Estimates for ideal, clean interfaces

Compound	Theory	Remark	Separation work [J m⁻²]
rhombohedral MgAl2Se4(0001)/cubic CaS(100)	estimated r²SCAN+rVV10	-	0.25
hexagonal Co(0001)/orthorhombic Ag2O3(110)	estimated r²SCAN+rVV10	this method failed a lab check: work of separation	4.62
cubic CuCl(100)/orthorhombic SrH2(100)	estimated r²SCAN+rVV10	-	1.09
hexagonal WN(10-10)/tetragonal Cu2CdSnS4(001)	estimated r²SCAN+rVV10	this method failed a lab check: work of separation	0.63
cubic CaO(100)/TiSi2-type RuAl2(111)	estimated r²SCAN+rVV10	-	1.28
fcc Pd(100)/rhombohedral HgIn(01-12)	estimated r²SCAN+rVV10	-	3.18
trigonal Ag2F(10-10)/fcc Au(110)	estimated r²SCAN+rVV10	-	1.63
rutile RuO2(101)/trigonal Ag2BaS2(10-11)	estimated r²SCAN+rVV10	this method failed a lab check: work of separation	0.74
P-3m1 SnSe2(0001) on I4/mmm Ca4P2O(001)	estimated r²SCAN+rVV10	-	0.62
Pm-3n Nb3Sn(100) on Pm-3m HoHg(110)	estimated r²SCAN+rVV10	-	2.83
Fd-3m LaNi2(100) on Fm-3m TaC(100)	estimated r²SCAN+rVV10	-	2.55
B2 TiRe(100)/pyrochlore Gd2Ti2O7(100)	estimated r²SCAN+rVV10	this method failed a lab check: work of separation	2.01
tetragonal MnIr(112)/B2 TiRe(111)	estimated r²SCAN+rVV10	-	5.2
trigonal Ho2O2Se(0001)/orthorhombic Ag3PS4(010)	estimated r²SCAN+rVV10	-	0.57
cubic Ca(100)/monoclinic HfO2(111)	estimated r²SCAN+rVV10	this method failed a lab check: work of separation	1.13
hexagonal Sm(0001)/rhombohedral CdCN2(01-12)	estimated r²SCAN+rVV10	this method failed a lab check: work of separation	1.78
cubic LaS(100)/fcc Ac(100)	estimated r²SCAN+rVV10	-	1.39
cubic FeRh(100)/cubic SrTiO3(100)	estimated r²SCAN+rVV10	this method failed a lab check: work of separation	2.44
orthorhombic Hf3AlN(001)/monoclinic Ag2SiS3(10-1)	estimated r²SCAN+rVV10	this method failed a lab check: work of separation	2.39
fcc Al(111)/orthorhombic SiS2(100)	estimated r²SCAN+rVV10	this method failed a lab check: work of separation	0.21
tetragonal Co2B(101)/cubic LuMg(100)	estimated r²SCAN+rVV10	-	3.71
tetragonal LuVO4(110)/cubic RbBr(100)	estimated r²SCAN+rVV10	-	0.32
fcc Cu(100)/monoclinic InTaO4(010)	estimated r²SCAN+rVV10	this method failed a lab check: work of separation	1.41
P213 PtAl(100) on Pnma TiB(001)	estimated r²SCAN+rVV10	-	3.29